ML estimates for possibly hypothetical materials (not calculations)

When TlHCO₂ (Pnna) is calculated with ML-r2SCAN meta-GGA, the mean electron effective mass is 1.08 m_e.